## Zr4Er4Si7 (I4/mmm)
ML-r2SCAN results
plasma frequency: 1.99 eV

## (001) tetragonal AsOF surface (#129)
ML-r2SCAN results
surface energy: 0.04 J/m2

## monoclinic Nb2O5 (#15), substitutional fluorine impurity at the oxygen site (F_{O})
ML-HSE06 results
remark: further charges may be stable
transition level above valence band (+1/0): 3.64 eV

## orthorhombic In2Ge3Sb2 (#31)
ML-r2SCAN results
phonon-limited resistivity at 300 K: 42.5 μΩ cm

## orthorhombic Ca2Si6NiO15 (#73)
ML-GW (G0W0 from r2SCAN) results
predicted band gap: 5.91 eV

## orthorhombic Cs2RbPdO2 (#58)
ML-r2SCAN+rVV10 results
hole mass: 8.0 m_e

## tetragonal AcIr4Ga2Al (#83)
ML-r2SCAN results
formation energy: -0.72 eV/atom

## film of cubic titanium nitride (100) on cubic calcium telluride (100)
ML-r2SCAN+rVV10 results
remark: this method failed a lab check
work of separation: 0.54 J/m²

## tetragonal BaRh4Si3 (#123)
ML-r2SCAN results
formation energy: -0.84 eV/atom

## C18H28Au2O2 (P-1)
ML-r2SCAN+rVV10 results
hole mass: 5.1 m_e

## junction between β-(AlxGa1−x)2O3 (x = 0.75) and β-(AlxGa1−x)2O3 (x = 0.375), strained to β-Al0.5Ga1.5O3 (010)
an ML model of a dielectric-dependent hybrid + spin-orbit coupling results
remark: this method failed a lab check
electron barrier from the first layer into the second: -0.72 eV

## monoclinic CoBr2 (#8)
ML-r2SCAN+U results
mean electron effective mass: 15.1 m_e

## crystalline MoTa/a-Al2O3 gate stack
ML-r2SCAN results
remark: a learned potential made the glass; this method failed a lab check
effective work function: 4.15 eV

## film of tetragonal strontium peroxide (001) on cubic barium stannate (110)
ML-r2SCAN+rVV10 results
remark: this method failed a lab check
work of separation: 0.62 J/m²

## glassy silicon titanium oxynitride (Si0.92Ti0.08O1.556N0.296)
ML-r2SCAN results
remark: a learned potential made the glass
predicted gap with tail states: 2.43 eV

## (110) orthorhombic TiSeO3 surface (#62), from the bulk band edges
ML-r2SCAN+U results
ionization energy: 6.25 eV

## monolayer GaS on Cr(100)
ML-r2SCAN+rVV10 with HSE06 band edges results
remark: this method failed a lab check
electron barrier: 1.57 eV

## crystalline Nb3Re/a-ZrO2 gate stack
ML-r2SCAN results
remark: a learned potential made the glass
unrelaxed work of separation: 3.50 J/m²

## single-layer tungsten disulfide supported on CuZn(110)
ML-r2SCAN+rVV10 with HSE06 band edges results
remark: this method failed a lab check
electron barrier: 0.56 eV

## single-layer α-In2Se3 (tetrahedral indium down) supported on nickel disilicide (111)
ML-r2SCAN+rVV10 with HSE06 band edges results
remark: this method failed a lab check
electron barrier: 0.51 eV

## monolayer GeS on Re(0001)
ML-r2SCAN+rVV10 results
unrelaxed work of separation: 2.74 J/m²

## NiAl(110) on Al2O3(01−12) (corundum structure)
ML-r2SCAN+rVV10 with HSE06 band edges results
electron barrier: 3.91 eV

## (021) orthorhombic MgCu3 surface (#59)
ML-r2SCAN results
work function: 4.10 eV

## tetragonal Cr5O3 (#140)
ML-r2SCAN results
mean linear thermal expansion at 300 K: 11.5 ppm/K